ML-DFT (r2SCAN) predicts that tetragonal MnTl2GeSe4 (I-42m) (T = 300 K) has a percentage contribution of four-phonon processes to the scattering of heat-carrying phonons of 30. ML-DFT (r2SCAN) predicts that AlInAg2Te2Se2 (Pm) (at 300 K) has a percentage contribution of four-phonon processes to the scattering of heat-carrying phonons of 31. ML-r2SCAN+rVV10 gives rhombohedral MgSr7Ge2O12 (R-3c) (T = 300 K) a percentage contribution of four-phonon processes to the scattering of heat-carrying phonons of 7. ML-DFT (r2SCAN) gives monoclinic InSrCl4 (C2/m) (T = 300 K) a percentage contribution of four-phonon processes to the scattering of heat-carrying phonons of 18.